Learned estimates of DFT results for materials that may not exist

trigonal magnesium chloride (0001) on a cubic cesium fluoride (100) substrate was studied in ML-r2SCAN+rVV10 with HSE06 band edges, where its hole barrier from MgCl2 into CsF equals -2.20 eV.